Output of a DFT surrogate for possibly hypothetical materials (not calculations)

When Zn6N2S3 (R-3c) is calculated with ML-r2SCAN+rVV10, the predicted VBM–CBM gap is 1.2 eV.